Machine-learning estimates (not simulated directly):

We ran ML-r²SCAN on tetragonal hafnium palladium copper silicide HfPdCuSi2 (I-4m2) and found that its ΔE_f is -0.59 eV atom⁻¹.